Learned estimates of DFT results for real and hypothetical materials (not first-principles results):

ML-r2SCAN gives Ba$_{2}$CuZn$_{6}$Al intermetallic in R-3m, #166 a quasi-static Q$_{LSPR}$ (−ε$_{1}$/ε$_{2}$) at 633 nm of 0.36.

ML-r2SCAN predicts that magnesium palladium copper arsenide (Mg$_{2}$Pd$_{4}$CuAs) in R-3m, #166 has a quasi-static Q$_{LSPR}$ (−ε$_{1}$/ε$_{2}$) at 633 nm of 0.28.

ML-r2SCAN gives lanthanum titanium nickel boride (LaTiNi$_{8}$B$_{2}$) in P6/mmm, #191 a quasi-static Q$_{LSPR}$ (−ε$_{1}$/ε$_{2}$) at 633 nm of 0.20.

ML-r2SCAN predicts that SrSi2Al2 in P4/mmm has a quasi-static Q$_{LSPR}$ (−ε$_{1}$/ε$_{2}$) at 633 nm of 0.04.

ML-r2SCAN predicts that LaY2Ir2 in I4/mmm has a quasi-static Q$_{LSPR}$ (−ε$_{1}$/ε$_{2}$) at 633 nm of 0.02.

ML-r2SCAN predicts that Sr$_{2}$Ca$_{3}$La$_{3}$Mg$_{16}$ intermetallic in R3m, #160 has a quasi-static Q$_{LSPR}$ (−ε$_{1}$/ε$_{2}$) at 633 nm of 1.18.

ML-r2SCAN predicts that Y$_{3}$Mg$_{3}$CuSn$_{2}$ intermetallic in P-62m, #189 has a quasi-static Q$_{LSPR}$ (−ε$_{1}$/ε$_{2}$) at 633 nm of 0.05.

ML-r2SCAN predicts that ScNi$_{2}$Zn$_{4}$ intermetallic in R-3m, #166 has a quasi-static Q$_{LSPR}$ (−ε$_{1}$/ε$_{2}$) at 633 nm of 0.45.

ML-r2SCAN predicts that Sc3Mg3Zn2 in R3m has a quasi-static Q$_{LSPR}$ (−ε$_{1}$/ε$_{2}$) at 633 nm of 0.18.

ML-r2SCAN predicts that magnesium zirconium germanide (Mg$_{14}$ZrGe) in P-6m2, #187 has a quasi-static Q$_{LSPR}$ (−ε$_{1}$/ε$_{2}$) at 633 nm of 0.98.

ML-r2SCAN gives YZr2Ag2 in Cmcm a quasi-static Q$_{LSPR}$ (−ε$_{1}$/ε$_{2}$) at 633 nm of 0.20.

ML-r2SCAN predicts that Ca4AuSc3 in Pmm2 has a quasi-static Q$_{LSPR}$ (−ε$_{1}$/ε$_{2}$) at 633 nm of 0.71.

ML-r2SCAN predicts that strontium yttrium beryllium silicide (Sr$_{3}$Y$_{5}$Be$_{2}$Si$_{7}$) in P6/mmm, #191 has a quasi-static Q$_{LSPR}$ (−ε$_{1}$/ε$_{2}$) at 633 nm of 0.01.

ML-r2SCAN predicts that Ta$_{2}$Ti$_{3}$Na intermetallic in P4/mmm, #123 has a quasi-static Q$_{LSPR}$ (−ε$_{1}$/ε$_{2}$) at 633 nm of 0.20.

ML-r2SCAN predicts that Y$_{2}$Mg$_{2}$Zn$_{4}$Fe$_{4}$Rh$_{9}$ in Fmmm, #69 has a quasi-static Q$_{LSPR}$ (−ε$_{1}$/ε$_{2}$) at 633 nm of 0.08.

ML-r2SCAN gives Pd$_{8}$Si$_{2}$Sb in C2/m, #12 a quasi-static Q$_{LSPR}$ (−ε$_{1}$/ε$_{2}$) at 633 nm of 0.21.

ML-r2SCAN predicts that Sr2CaIr in Pnma has a quasi-static Q$_{LSPR}$ (−ε$_{1}$/ε$_{2}$) at 633 nm of 0.11.

ML-r2SCAN gives Zr$_{2}$RhNi$_{3}$ intermetallic in P6$_{3}$/mmc, #194 a quasi-static Q$_{LSPR}$ (−ε$_{1}$/ε$_{2}$) at 633 nm of 0.17.

ML-r2SCAN gives Hf$_{8}$Mo intermetallic in I4/mmm, #139 a quasi-static Q$_{LSPR}$ (−ε$_{1}$/ε$_{2}$) at 633 nm of 0.20.

ML-r2SCAN gives MoWMn intermetallic in Imma, #74 a quasi-static Q$_{LSPR}$ (−ε$_{1}$/ε$_{2}$) at 633 nm of 0.01.

ML-r2SCAN gives Zr$_{4}$SnN$_{2}$S in P-6m2, #187 a quasi-static Q$_{LSPR}$ (−ε$_{1}$/ε$_{2}$) at 633 nm of 0.11.

ML-r2SCAN gives SrCaAgIn intermetallic in F-43m, #216 a quasi-static Q$_{LSPR}$ (−ε$_{1}$/ε$_{2}$) at 633 nm of 0.14.

ML-r2SCAN predicts that NaCoPt$_{4}$RhSe$_{2}$ in P3, #143 has a quasi-static Q$_{LSPR}$ (−ε$_{1}$/ε$_{2}$) at 633 nm of 0.10.

ML-r²SCAN+rVV10 predicts that BiInSi2Te4 in I-4m2 has a quasi-static Q$_{LSPR}$ (−ε$_{1}$/ε$_{2}$) at 633 nm of 0.14.

ML-r2SCAN predicts that Nb$_{14}$RhPd intermetallic in Cmmm, #65 has a quasi-static Q$_{LSPR}$ (−ε$_{1}$/ε$_{2}$) at 633 nm of 0.45.

ML-r2SCAN gives Sc5Rh2 in Ibam a quasi-static Q$_{LSPR}$ (−ε$_{1}$/ε$_{2}$) at 633 nm of 0.03.

ML-r2SCAN predicts that titanium vanadium boride (TiVB$_{4}$) in Immm, #71 has a quasi-static Q$_{LSPR}$ (−ε$_{1}$/ε$_{2}$) at 633 nm of 0.16.

ML-r2SCAN predicts that thorium rhodium arsenide (ThRh$_{3}$As$_{2}$) in C2/m, #12 has a quasi-static Q$_{LSPR}$ (−ε$_{1}$/ε$_{2}$) at 633 nm of 0.00.

ML-r2SCAN gives TiRhPt$_{4}$ intermetallic in C2/m, #12 a quasi-static Q$_{LSPR}$ (−ε$_{1}$/ε$_{2}$) at 633 nm of 0.21.

ML-r2SCAN predicts that Ca$_{3}$Pd$_{5}$ intermetallic in Cmcm, #63 has a quasi-static Q$_{LSPR}$ (−ε$_{1}$/ε$_{2}$) at 633 nm of 0.13.

ML-r2SCAN predicts that Mn$_{2}$SbS in P-6m2, #187 has a quasi-static Q$_{LSPR}$ (−ε$_{1}$/ε$_{2}$) at 633 nm of 0.12.

ML-r2SCAN predicts that YCaZn intermetallic in P4/nmm, #129 has a quasi-static Q$_{LSPR}$ (−ε$_{1}$/ε$_{2}$) at 633 nm of 0.50.